These calculated values have been blurred a little, so none is exact

{"formula": "monoclinic ZrO2", "case": "nearest-neighbor pair of a Nb_Zr substitution and La replacing a Zr atom", "xc": "approximate HSE06", "0/-1 level, VBM-referenced [eV]": 4.28}
{"formula": "m-HfO2", "case": "substitutional N on the O sublattice paired with N replacing an O atom", "xc": "approximate HSE06", "remark": "N_O–N_O(+6) may not be converged", "transition level above valence band (+6/+4) [eV]": -0.01}
{"formula": "hexagonal La2O3", "sg": "P-3m1", "case": "Y_La substitution paired with a La vacancy", "xc": "approximate HSE06", "remark": "the host may rearrange around Y_La–v_La(-1)", "-1/-3 charge-state transition energy above the VBM [eV]": 1.49}
{"formula": "alpha-quartz SiO2", "sg": "P3221", "case": "substitutional Ge on the Si sublattice beside Al on the Si site", "xc": "approximate HSE06", "transition level above valence band (0/-1) [eV]": 0.99}
{"formula": "Hf0.5Zr0.5O2 in hafnia's polar orthorhombic form, with Hf and Zr in alternate (001) planes", "case": "first-neighbour pair formed by an interstitial H atom and an empty O lattice site", "xc": "approximate HSE06", "transition level above valence band (-1/-2) [eV]": 4.92}
{"formula": "wurtzite GaN", "case": "Mg substituting for Ga directly beside the Ga vacancy", "xc": "approximate HSE06", "remark": "Mg_Ga–v_Ga can rearrange into a lower defect", "ε(-2/-3) − E_V [eV]": 2.12}